Properties predicted by machine learning (not first-principles results)

## ErNi2B2C (I4/mmm)
ML-r2SCAN results
modulus of elasticity in shear: 82 GPa

## high-temperature BaGeO3 (001) covered by CsCl-type ErMg (100)
ML-r2SCAN+rVV10 results
remark: this method failed a lab check
W_sep: 1.31 J/m²

## NaBiP4O12 (P21/c)
ML-HSE06 results
predicted VBM–CBM gap: 6.52 eV

## Cu3Si3Sn3Pd10Au14 (P-3m1)
ML-r2SCAN results
modulus of elasticity in shear: 25.8 GPa

## B0.55Y0.33Si0.12O0.62N0.62 glass
ML-r2SCAN with HSE06's shift results
remark: a learned potential made the glass; this method failed a lab check
predicted Tauc gap energy E_T: 4.32 eV

## Ni (111)–PtTe2 monolayer interface
ML-r2SCAN+rVV10 results
unrelaxed separation energy per unit area: 1.68 J/m²

## ZnTi2Se5 (3 1 1) surface (Cmcm)
ML-r2SCAN results
surface energy γ: 0.27 J/m²

## Li2PrAlO4 (I-42m)
ML-r2SCAN results
K_0: 120 GPa